Approximate values: calculated results with some random noise added.

The value we adopt for the approximate DFT-HSE06 highest solute-jump saddle-point energy Esp of diffusion of the Te_Si-V_Si complex in 4H-SiC (2- charge state) is 2.2 eV.
What does approximate DFT-r2SCAN give for the highest solute-jump saddle-point energy Esp of diffusion of the P_Ge-V_Ge complex in diamond-cubic Ge (1- charge state) (remark: At the lowest form or the saddle a carrier is only weakly bound, and spreads over much of the supercell)? 1.28 eV.
Approximate DFT-r2SCAN puts the highest solute-jump saddle-point energy Esp for diffusion of the In_Ga-V_Ga complex in β-Ga2O3 (3- charge state) (remark: The r2SCAN search in the smaller supercell gave a path whose top lies 0.4 eV above this path's highest saddle in that same cell) at about 1.64 eV.
Checked the approximate DFT-r2SCAN highest solute-jump saddle-point energy Esp for As migration by the vacancy mechanism in Ge (Fd-3m, diamond-cubic, on Ge's site, paired with a vacancy of Ge, charge -2, unpaired electrons: 1) (remark: At the lowest form or the saddle a carrier is only weakly bound, and spreads over much of the supercell; The program warned of excitonic_instability at the lowest form or on the highest hop, so an electronic state may not be the lowest) and got 1.1 eV.
This section concerns diffusion of the Sn_Zn-V_Zn complex in wurtzite ZnO (neutral charge state), whose highest solute-jump saddle-point energy Esp in approximate DFT-r2SCAN is about 1.0 eV.
Within the approximate DFT-r2SCAN approximation, the highest solute-jump saddle-point energy Esp for diffusion of the In_Al-V_Al complex in corundum Al2O3 (3- charge state) takes the value about 2.29 eV.
The approximate DFT-r2SCAN data give the highest solute-jump saddle-point energy Esp for diffusion of the N_C-V_C complex in diamond-cubic C (neutral charge state, unpaired electrons: 1) as 4.63 eV.
In this work, the highest solute-jump saddle-point energy Esp for diffusion of the B_Si-V_Si complex in 4H-SiC (2- charge state, unpaired electrons: 3) at the approximate DFT-r2SCAN level is about 3.55 eV.
The table lists the approximate DFT-r2SCAN highest solute-jump saddle-point energy Esp for diffusion of the Al_Si-V_Si complex in 4H-SiC (2- charge state, unpaired electrons: 3) (remark: The lowest form has the vacancy as far from the guest as the definition allows, so they may repel, and be kept together only by the definition; If the spin changes on the way, to 1 unpaired electrons, the barrier in r2SCAN could be as low as 3.64 eV) as about 3.08 eV.
The approximate DFT-r2SCAN result for the highest solute-jump saddle-point energy Esp of N migration by the vacancy mechanism in HfSiO4 (I41/amd, zircon-type, on O's site, paired with a vacancy of O, charge -1) (remark: At the highest saddle the closed shell isn't the lowest electronic state) is 4.59 eV.
Here the highest solute-jump saddle-point energy Esp for diffusion of the Sr_Hf-V_Hf complex in polar orthorhombic HfO2 (6- charge state) is given by approximate DFT-HSE06 as 2.73 eV.
